Machine-learning estimates, not calculations

{"formula": "hexagonal ZrTe(10-11)/cubic K2S(111) stack", "xc": "ML-estimated r²SCAN+rVV10", "remark": "this method failed a lab check: work of separation", "interfacial work of separation [J m⁻²]": 0.6}
{"formula": "tetragonal FePt(100)/cubic Fe(110) stack", "xc": "ML-estimated r²SCAN+rVV10", "interfacial work of separation [J m⁻²]": 4.43}
{"formula": "Sc(0001) on ZrN(110) (rock salt structure)", "xc": "ML-estimated r²SCAN+rVV10", "remark": "this method has passed no lab check, and failed one on pairs that react", "interfacial work of separation [J m⁻²]": 3.71}
{"formula": "Ti(0001) bonded to B-ended ZrB2(0001)", "xc": "ML-estimated r²SCAN+rVV10", "remark": "this method has passed no lab check, and failed one on pairs that react", "interfacial work of separation [J m⁻²]": 7.07}
{"formula": "trigonal MgBr2(0001)/orthorhombic MgGeN2(100) stack", "xc": "ML-estimated r²SCAN+rVV10", "interfacial work of separation [J m⁻²]": 0.35}
{"formula": "Y(0001) bonded to YSi(111)", "xc": "ML-estimated r²SCAN+rVV10", "remark": "this method has passed no lab check, and failed one on pairs that react", "interfacial work of separation [J m⁻²]": 2.09}
{"formula": "P213 CoSi(100) on I-43m Ca4Al6O13(100)", "xc": "ML-estimated r²SCAN+rVV10", "remark": "this method failed a lab check: work of separation", "interfacial work of separation [J m⁻²]": 1.03}
{"formula": "P63/mmc Re(10-11) on Pm-3m LaPb3(110)", "xc": "ML-estimated r²SCAN+rVV10", "interfacial work of separation [J m⁻²]": 2.52}
{"formula": "monoclinic NbTe2(10-1)/orthorhombic ZrSi(001) stack", "xc": "ML-estimated r²SCAN+rVV10", "interfacial work of separation [J m⁻²]": 1.05}
{"formula": "cubic ThTe(111)/cubic TaIr3(111) stack", "xc": "ML-estimated r²SCAN+rVV10", "interfacial work of separation [J m⁻²]": 3.79}
{"formula": "P6/mmm ScB2(11-20) on Fd-3m YIr2(100)", "xc": "ML-estimated r²SCAN+rVV10", "interfacial work of separation [J m⁻²]": 4.51}
{"formula": "orthorhombic NiSb2(110)/cubic TbHg(110) stack", "xc": "ML-estimated r²SCAN+rVV10", "interfacial work of separation [J m⁻²]": 2.29}
{"formula": "cubic ZrRh3(100)/hexagonal RhTe(10-11) stack", "xc": "ML-estimated r²SCAN+rVV10", "interfacial work of separation [J m⁻²]": 3.08}
{"formula": "rhombohedral PtCoO2(01-12)/tetragonal W2B(101) stack", "xc": "ML-estimated r²SCAN+rVV10", "interfacial work of separation [J m⁻²]": 3.41}
{"formula": "tetragonal NbAs(001)/cubic Ir3Ge7(110) stack", "xc": "ML-estimated r²SCAN+rVV10", "interfacial work of separation [J m⁻²]": 3.79}
{"formula": "cubic ScPt3(110)/cubic LaMg(110) stack", "xc": "ML-estimated r²SCAN+rVV10", "interfacial work of separation [J m⁻²]": 4.59}
{"formula": "trigonal SrMg2Bi2(10-11)/monoclinic Ag2SiS3(001) stack", "xc": "ML-estimated r²SCAN+rVV10", "interfacial work of separation [J m⁻²]": 0.64}
{"formula": "hexagonal Pt2Ge(10-10)/tetragonal V5Si3(110) stack", "xc": "ML-estimated r²SCAN+rVV10", "interfacial work of separation [J m⁻²]": 4.34}
{"formula": "cubic Co2MnSi(110)/rhombohedral BaTiO3(11-20) stack", "xc": "ML-estimated r²SCAN+rVV10", "remark": "this method failed a lab check: work of separation", "interfacial work of separation [J m⁻²]": 1.36}
{"formula": "rhombohedral NaLuS2(10-14)/orthorhombic CaSnO3(100) stack", "xc": "ML-estimated r²SCAN+rVV10", "interfacial work of separation [J m⁻²]": 1.07}
{"formula": "hexagonal Ti3SiC2(0001)/tetragonal RuO2(101) stack", "xc": "ML-estimated r²SCAN+rVV10", "interfacial work of separation [J m⁻²]": 5.64}
{"formula": "hexagonal WN(0001)/tetragonal AgGaS2(110) stack", "xc": "ML-estimated r²SCAN+rVV10", "remark": "this method failed a lab check: work of separation", "interfacial work of separation [J m⁻²]": 2.91}
{"formula": "tetragonal Ba2Nb5O9(001)/hexagonal WN(10-10) stack", "xc": "ML-estimated r²SCAN+rVV10", "interfacial work of separation [J m⁻²]": 2.62}
{"formula": "orthorhombic Cu2SnTe3(101)/cubic C(111) stack", "xc": "ML-estimated r²SCAN+rVV10", "remark": "this method failed a lab check: work of separation", "interfacial work of separation [J m⁻²]": 2.31}
{"formula": "cubic ScAl3(111)/cubic K2S(111) stack", "xc": "ML-estimated r²SCAN+rVV10", "remark": "this method failed a lab check: work of separation", "interfacial work of separation [J m⁻²]": 0.37}
{"formula": "orthorhombic BaTiO3(010)/tetragonal BaCu2O2(001) stack", "xc": "ML-estimated r²SCAN+rVV10", "interfacial work of separation [J m⁻²]": 0.91}
{"formula": "Fm-3m Ir2P(111) on P-3m1 ZrTe2(0001)", "xc": "ML-estimated r²SCAN+rVV10", "interfacial work of separation [J m⁻²]": 1.52}
{"formula": "orthorhombic Ba3P4(110)/cubic PtAs2(100) stack", "xc": "ML-estimated r²SCAN+rVV10", "interfacial work of separation [J m⁻²]": 1.27}
{"formula": "cubic Ir(100)/monoclinic CoGe(100) stack", "xc": "ML-estimated r²SCAN+rVV10", "interfacial work of separation [J m⁻²]": 4.13}
{"formula": "R-3m B13C2(01-12) on P63mc MoN(11-20)", "xc": "ML-estimated r²SCAN+rVV10", "interfacial work of separation [J m⁻²]": 4.89}
{"formula": "cubic CoAl(110)/orthorhombic Co2Si(100) stack", "xc": "ML-estimated r²SCAN+rVV10", "interfacial work of separation [J m⁻²]": 4.12}
{"formula": "monoclinic TaSe3(001)/cubic Cs2PtCl6(110) stack", "xc": "ML-estimated r²SCAN+rVV10", "remark": "this method failed a lab check: work of separation", "interfacial work of separation [J m⁻²]": 0.22}